Machine-learning estimates, not calculations

## 4H-SiC, boron substituting for carbon next to indium substituting for carbon
surrogate HSE06 results
remark: shallow levels aren't counted
transition level for +2/+1 relative to the VBM: 0.32 eV

## α-Al2O3, single La atom replacing Al as a nearest neighbour of Li on the Al sublattice
ML-predicted HSE06 results
remark: shallow levels aren't counted
-1/-2 ionization level above the VBM: 2.11 eV

## bixbyite In2O3 (space group Ia-3), Li_In-N_i pair
ML-HSE06 results
remark: shallow levels aren't counted
+1/0 thermodynamic level (from VBM): 1.6 eV

## 2H-Se2W, pair made of vanadium at an interstitial site and Ga on the Se site
ML-predicted DFT-HSE06 results
remark: shallow levels aren't counted
E(+1/+2) - E_VBM: 0.07 eV